Formula, Space group, System, Method, Remark, Result
Rh₂₄PB₂₃, P-3m1, -, ML-r²SCAN, -, formation energy per atom -0.36 eV/atom
In0.5Al0.5As/Ge on Zn0.0625Cd0.5625Mg0.375Se(001), -, -, ML-HSE06 + spin-orbit coupling, this method failed a lab check, conduction band offset E_c(Ge) − E_c(In₀.₅Al₀.₅As) -0.39 eV
Pnma SrRuO₃ (100)/Fm-3m Na₂Te (111), -, -, ML-r²SCAN+rVV10, this method failed a lab check, separation work 0.75 J/m²
Gd3Si5 on AlGaAs2(110), -, -, ML-r²SCAN, -, specific interface energy γ_i -0.06 J/m²
lithium gallium fluoride (Li₃GaF₆), P2₁/c, -, ML-r²SCAN, -, predicted energy gap 7.65 eV
"a-Ge–Si–Te–Se (35 at.% Ge, 7 at.% Si, 47 at.% Te and 11 at.% Se)", -, -, ML-HSE, a learned potential made the glass, predicted electronic gap not counting tail states 1.40 eV
Na₈TeWN₄O₄, P-1, -, ML-r²SCAN+U, -, effective mass of electrons 0.56 m_e
CuScO(PO4), Pnma, "(001) surface, from the bulk band edges", ML-HSE, -, E_vac − E_VBM 7.73 eV